Na2Tl2MnO6 (space group P1) by ML-DFT-r2SCAN → bulk modulus B 84 GPa
Al(111) on ZrO2(111) (baddeleyite structure) by ML-r²SCAN+rVV10 with HSE06 band edges → n-type barrier height 0.95 eV